compound	space group	system	method	energy to exchange two nearby atoms [eV]
Ho6SbO12	R-3	paired O-on-Sb and Sb-on-O antisites, charge: 0	ML-DFT (r2SCAN)	8.11
Pd3AuSi6	R-3m	paired Au-on-Si and Si-on-Au antisites, charge: 0	ML-DFT (r2SCAN)	0.81
C15H12N2O6	P-1	paired H-on-O and O-on-H antisites, charge: 0	ML-DFT (r2SCAN)	1.51
Lu2Cr3Ge2O15	C2/m	paired Lu-on-Ge and Ge-on-Lu antisites, charge: 0	ML-DFT (r2SCAN)	2.20
SrPb2CdF8	Pmmm	paired Pb-on-Sr and Sr-on-Pb antisites, charge: 0	ML-DFT (r2SCAN)	0.02
Se2Si3	P63/mmc	paired Se-on-Si and Si-on-Se antisites, charge: 0	ML-DFT (r2SCAN)	2.87
La2Rh3PdSn2	P3m1	paired Rh-on-Sn and Sn-on-Rh antisites, charge: 0	ML-DFT (r2SCAN)	1.49
CoBi2Te3Se	Cmme	paired Bi-on-Co and Co-on-Bi antisites, charge: 0	ML-r2SCAN+rVV10	1.19
Zn4InGaO7	P63/mmc	Zn and Ga on each other's sites, charge: 0	ML-r2SCAN+U	0.53
MgZn3S4	Pbcn	Zn and Mg on each other's sites, charge: 0	ML-r2SCAN+rVV10	-0.07
Bi4Si3Se12	I-43d	paired Bi-on-Si and Si-on-Bi antisites, charge: 0	ML-DFT (r2SCAN)	2.00
FeZn	P4/mmm	Fe and Zn on each other's sites, charge: 0	ML-DFT (r2SCAN)	0.44
La4MgRu2	P1	paired La-on-Mg and Mg-on-La antisites, charge: 0	ML-DFT (r2SCAN)	0.77
Ta2Ni9Ga	P4/mmm	paired Ni-on-Ta and Ta-on-Ni antisites, charge: 0	ML-DFT (r2SCAN)	1.08
SiSn4	Ccce	Si and Sn on each other's sites, charge: 0	ML-DFT (r2SCAN)	0.28
CaPt3	R-3m	paired Ca-on-Pt and Pt-on-Ca antisites, charge: 0	ML-DFT (r2SCAN)	2.79
TaVO5	Pnma	paired Ta-on-V and V-on-Ta antisites, charge: 0	ML-DFT (r2SCAN)	1.60
SbCu3S4	I-42m	paired Sb-on-Cu and Cu-on-Sb antisites, charge: 0	ML-DFT (r2SCAN)	1.88
Co2AlIn	Fm-3m	paired Al-on-In and In-on-Al antisites, charge: 0	ML-DFT (r2SCAN)	0.00
Na3Hf2Se6S	P1	paired Na-on-Se and Se-on-Na antisites, charge: 0	ML-DFT (r2SCAN)	1.61
Heusler Co2TiSi	-	paired Si-on-Ti and Ti-on-Si antisites, charge: 0	ML-DFT (r2SCAN)	2.64
MnO2	P222	O and Mn on each other's sites, charge: 0	ML-DFT (r2SCAN)	9.99
BaCu2O4	I41/a	paired Cu-on-Ba and Ba-on-Cu antisites, charge: 0	ML-DFT (r2SCAN)	5.05
W5Al3	I4/mcm	W and Al on each other's sites, charge: 0	ML-DFT (r2SCAN)	1.36
CoTi4Se8	C2/m	Co and Ti on each other's sites, charge: 0	ML-DFT (r2SCAN)	0.96
La4NiSb2Se10	Pbcm	La and Sb on each other's sites, charge: 0	ML-DFT (r2SCAN)	0.52
Al3Ga5O12	Ia-3d	Ga and Al on each other's sites, charge: 0	ML-DFT (r2SCAN)	0.21
C16H12N2S	P-1	paired C-on-S and S-on-C antisites, charge: 0	ML-DFT (r2SCAN)	1.44
SrBiAgSe3	P21/m	paired Bi-on-Sr and Sr-on-Bi antisites, charge: 0	ML-r2SCAN+rVV10	0.56
ScMnB4	Pmm2	B and Mn on each other's sites, charge: 0	ML-DFT (r2SCAN)	4.67
ZrMo2O8	C2/m	paired Mo-on-Zr and Zr-on-Mo antisites, charge: 0	ML-r2SCAN+rVV10	2.63
La3TiBi5	P63/mcm	paired La-on-Ti and Ti-on-La antisites, charge: 0	ML-r2SCAN+rVV10	2.75